Estimated by a model fitted to DFT

compound & symmetry & system & method & result \\
\hline
polar orthorhombic hafnium dioxide & - & migration of the As$_\text{O}$–V$_\text{O}$ pair, q = +3 & ML-r2SCAN & migration barrier 1.9 eV \\
4H-SiC & P63mc & F on Si's site next to P on Si's site & ML-estimated HSE06 & binding energy E$_{b}$ (isolated defects minus complex) for (F$_\text{Si}$–P$_\text{Si}$)[2+] formed from F$_\text{Si}$[+] + P$_\text{Si}$[+] 0.22 eV \\